Machine-learning estimates, not calculations

With ML-r2SCAN+rVV10, we obtain for Pnma NiGe(001) on Cmcm InPO4(011) (remark: this method failed a lab check: work of separation) an interface separation energy of 1.25 J m-2.
Calculations on P63/mmc Ti3SiC2(0001) on P-3m1 Ta2C(0001) with ML-r2SCAN+rVV10 yield an interface separation energy of 6.07 J m-2.
With ML-r2SCAN+rVV10, we obtain for cubic ErSb (100)/tetragonal ZnAl2Te4 (100) (remark: this method failed a lab check: work of separation) an interface separation energy of 0.37 J m-2.
Calculations on tetragonal Sn (100)/cubic YMg (110) with ML-r2SCAN+rVV10 yield an interface separation energy of 2.08 J m-2.
Calculations on Bi(0001) on CaWO4(112) (scheelite structure) with ML-r2SCAN+rVV10 (remark: this method failed a lab check: a work of adhesion's change between two substrates) yield a work of interfacial separation per unit area of 0.36 J m-2.
Calculations on hexagonal Ti2InN (0001)/tetragonal Gd2BiO2 (101) with ML-r2SCAN+rVV10 yield an interface separation energy of 2.95 J m-2.
With ML-r2SCAN+rVV10, we obtain for cubic PaIr3 (111)/rhombohedral ZnSnF6 (01-12) (remark: this method failed a lab check: work of separation) an interface separation energy of 1.09 J m-2.
Calculations on tetragonal IrO2 (101)/orthorhombic Nb3B4 (001) with ML-r2SCAN+rVV10 yield an interface separation energy of 5.09 J m-2.